Estimated by a model fitted to DFT

Within ML-predicted r²SCAN+rVV10, cubic InP (100) with a cubic SnF3 (100) overlayer is found to have a work of separation of 0.68 J/m².
cubic VH2 (111) with a tetragonal Y2BiO2 (103) overlayer was studied in ML-predicted r²SCAN+rVV10, where its work of separation equals 1.18 J/m².
Within ML-predicted r²SCAN+rVV10, tetragonal Nb3Si2 (111) with a fcc Al (111) overlayer is found to have a work of separation of 3.36 J/m².
tetragonal AcOCl (001) with a tetragonal ZrSiS (001) overlayer was studied in ML-predicted r²SCAN+rVV10 (remark: this method failed a lab check: work of separation), where its work of separation equals 0.32 J/m².
Within ML-predicted r²SCAN+rVV10, Pnma Ru4Si3(010) on Pm-3m FeNi3(111) is found to have a work of separation of 4.29 J/m².
tetragonal NiF2 (110) with a trigonal SiO2 (10-10) overlayer was studied in ML-predicted r²SCAN+rVV10, where its work of separation equals 2.02 J/m².
Within ML-predicted r²SCAN+rVV10, Fm-3m BaF2(110) on P42/mnm MgH2(110) is found to have a work of separation of 0.68 J/m².
Within ML-predicted r²SCAN+rVV10, cubic C (110) with a δ-Ni2Si (100) overlayer (remark: this method failed a lab check: work of separation) is found to have a work of separation of 4.21 J/m².
Fm-3m Co2MnSn(100) on P4/mmm CoPt(001) was studied in ML-predicted r²SCAN+rVV10, where its work of separation equals 4.55 J/m².
Pm-3m TmIn3(111) on P63/mmc MnSb(10-10) was studied in ML-predicted r²SCAN+rVV10, where its work of separation equals 1.43 J/m².
Within ML-predicted r²SCAN+rVV10, tetragonal TeO2 (110) with a rock-salt NiO (100) overlayer is found to have a work of separation of 0.83 J/m².
Within ML-predicted r²SCAN+rVV10, Fm-3m Ca(110) on Fm-3m SrF2(110) (remark: this method failed a lab check: work of separation) is found to have a work of separation of 1.1 J/m².
Within ML-predicted r²SCAN+rVV10, triclinic In4Sn3O12 (001) with a rhombohedral RbHoSe2 (10-14) overlayer is found to have a work of separation of 1.25 J/m².
Within ML-predicted r²SCAN+rVV10, tetragonal Pd4S (100) with a hexagonal MoN (11-20) overlayer is found to have a work of separation of 3.6 J/m².
P63/mcm Zr5Al3C(10-10) on Fm-3m LiH(100) was studied in ML-predicted r²SCAN+rVV10 (remark: this method failed a lab check: work of separation), where its work of separation equals 0.95 J/m².
rhombohedral NiCl2 (0001) with an antifluorite K2S (111) overlayer was studied in ML-predicted r²SCAN+rVV10, where its work of separation equals 0.23 J/m².
Within ML-predicted r²SCAN+rVV10, rhombohedral Ca2AsI (10-14) with a rock-salt TbTe (100) overlayer (remark: this method failed a lab check: work of separation) is found to have a work of separation of 0.84 J/m².
Pm-3n Cr3Si(100) on P4/mmm PdHg(101) was studied in ML-predicted r²SCAN+rVV10, where its work of separation equals 2.77 J/m².
Within ML-predicted r²SCAN+rVV10, I-42d CuGaS2(110) on R-3c Al2O3(0001) is found to have a work of separation of 0.5 J/m².
Within ML-predicted r²SCAN+rVV10, zinc-blende ZnTe (110) with a hexagonal NbN (10-10) overlayer (remark: this method failed a lab check: work of separation) is found to have a work of separation of 0.47 J/m².
Imm2 Cu2SnTe3(121) on I-42d AgInSe2(101) was studied in ML-predicted r²SCAN+rVV10 (remark: this method failed a lab check: work of separation), where its work of separation equals 0.55 J/m².
rhombohedral Pt3Te4 (0001) with a body-centered tetragonal In (110) overlayer was studied in ML-predicted r²SCAN+rVV10, where its work of separation equals 0.7 J/m².
PbFCl-type BaHCl (001) with a cubic LuNiSb (100) overlayer was studied in ML-predicted r²SCAN+rVV10, where its work of separation equals 0.96 J/m².
Within ML-predicted r²SCAN+rVV10, tetragonal TaP (001) with a trigonal ZrTe2 (0001) overlayer is found to have a work of separation of 2.07 J/m².